Estimates from a network trained on simulations:

Pu5Tl2Co3Cu3F26 (C2/c) by ML-r2SCAN+U (remark: without LO-TO splitting) -> ω_max(Γ) 492 cm⁻¹
Ba2SiTe4 (P21/m) by ML-r2SCAN+rVV10 (remark: without LO-TO splitting) -> ω_max(Γ) 360 cm⁻¹
Lu2Bi2S3O3 (P21/m) by ML-r²SCAN (remark: without LO-TO splitting) -> ω_max(Γ) 558 cm⁻¹
ZnAl2S4 (P21) by ML-r²SCAN (remark: without LO-TO splitting) -> ω_max(Γ) 478 cm⁻¹
Pt3TiO8 (R-3m) by ML-r2SCAN0 (remark: without LO-TO splitting) -> ω_max(Γ) 674 cm⁻¹
LaHBrCl (R3m) by ML-r2SCAN+rVV10 (remark: without LO-TO splitting) -> ω_max(Γ) 996 cm⁻¹
Cr3Si2 (P4/mbm) by ML-r²SCAN (remark: without LO-TO splitting) -> ω_max(Γ) 462 cm⁻¹
Ce4Y11S22 (C2/m) by ML-r²SCAN (remark: without LO-TO splitting) -> ω_max(Γ) 334 cm⁻¹
CsPb2I5 (Fdd2) by ML-r2SCAN+rVV10 (remark: without LO-TO splitting) -> ω_max(Γ) 120 cm⁻¹
Fr3Rb2IO6 (C2/m) by ML-r²SCAN (remark: without LO-TO splitting) -> ω_max(Γ) 615 cm⁻¹
CaGeP4O12 (C2/c) by ML-r2SCAN+U (remark: without LO-TO splitting) -> ω_max(Γ) 1326 cm⁻¹
AgScTeS (R3m) by ML-r²SCAN (remark: without LO-TO splitting) -> ω_max(Γ) 313 cm⁻¹